crystal	theory	remark	estimated Tauc gap [eV]
amorphous zirconium aluminum titanium oxide (Al/(Zr+Al+Ti) = 0.35, Ti/(Zr+Al+Ti) = 0.28)	ML-r2SCAN with HSE06's shift	a learned potential made the glass; this method failed a lab check	4.37
a-AlSiZrON (29.9 at.% Al, 4.7 at.% Si, 4.3 at.% Zr, 58.1 at.% O and 3.1 at.% N)	ML-r2SCAN with HSE06's shift	a learned potential made the glass; this method failed a lab check	5.28